Tl2Si2Se5 (Cmcm)
functional: ML-r2SCAN
shear modulus G: 6.9 GPa

Bi4Se3S3 (P1)
functional: ML-r²SCAN+rVV10
shear modulus G: 17.1 GPa

PaP (Fm-3m)
functional: ML-PBEsol
shear modulus G: 67 GPa

SnGe2S3 (Cmmm)
functional: ML-LDA
shear modulus G: 32.1 GPa

beryllium zirconium oxide Be<sub>3</sub>Zr<sub>2</sub>O<sub>7</sub> (P-42<sub>1</sub>m)
functional: ML-r2SCAN
shear modulus G: 113 GPa

strontium copper nitride SrCuN (P4<sub>2</sub>/mmc)
functional: ML-r2SCAN
shear modulus G: 44.6 GPa

tin lead selenide SnPb<sub>4</sub>Se<sub>5</sub> (C2/m)
functional: ML-r2SCAN
shear modulus G: 27.5 GPa

NaLiSi<sub>2</sub>I<sub>4</sub>Br<sub>2</sub> (C2/m)
functional: ML-r²SCAN+rVV10
shear modulus G: 8.2 GPa

Lu3MgO (P-3m1)
functional: ML-r2SCAN
shear modulus G: 46.6 GPa

Li3FeBr6 (C2)
functional: ML-r²SCAN+rVV10
shear modulus G: 12.0 GPa

Ca-Y-Ag compound Ca<sub>3</sub>YAg<sub>12</sub> (I4/mmm)
functional: ML-r2SCAN
shear modulus G: 22.7 GPa

barium aluminum selenide Ba<sub>2</sub>Al<sub>2</sub>Se<sub>5</sub> (Aea2)
functional: ML-r2SCAN
shear modulus G: 14.7 GPa

Rh-Ga-Sn compound Rh<sub>5</sub>GaSn<sub>2</sub> (I4/mmm)
functional: ML-r2SCAN
shear modulus G: 85 GPa

Ta<sub>4</sub>AuGeN<sub>2</sub> (P-6m2)
functional: ML-r2SCAN
shear modulus G: 86 GPa

UNiSbSe2 (P-4)
functional: ML-r²SCAN+rVV10
shear modulus G: 41.2 GPa

Al(OH)3 (R-3)
functional: ML-r²SCAN+rVV10
shear modulus G: 60 GPa

manganese tungsten oxide (Cmmm)
functional: ML-r²SCAN+U
shear modulus G: 73 GPa

Sr3Y9Ni4N5 (P2/m)
functional: ML-r2SCAN
shear modulus G: 33.2 GPa

Mn<sub>4</sub>ZnGaNi<sub>3</sub>Pt<sub>14</sub> (I4/mmm)
functional: ML-r2SCAN
shear modulus G: 85 GPa

scandium aluminum nitride Sc<sub>3</sub>AlN (Cmcm)
functional: ML-r2SCAN
shear modulus G: 79 GPa

strontium rhodium silicide SrRh<sub>4</sub>Si<sub>3</sub> (C2/m)
functional: ML-r2SCAN
shear modulus G: 73 GPa

Mn<sub>3</sub>V<sub>3</sub>In<sub>7</sub>Si<sub>3</sub>Ni<sub>4</sub>B<sub>2</sub> (R3m)
functional: ML-r2SCAN
shear modulus G: 59 GPa

CaCo<sub>2</sub>SbN (Cmcm)
functional: ML-r2SCAN
shear modulus G: 52 GPa

AlTeI (P-43m)
functional: ML-r2SCAN
shear modulus G: 8.6 GPa